Machine-learning estimates, not calculations

We ran ML-HSE06 on Al on Zr's site next to In on Zr's site in monoclinic ZrO2 and found that its binding energy for all-neutral constituents is 1.53 eV.
When a Cu_i interstitial beside I on the O site in α-quartz SiO2 [P3221] is calculated with surrogate HSE06, the reaction energy gain for I_O(0) + Cu_i(-1) → I_O–Cu_i(-1) is 0.97 eV.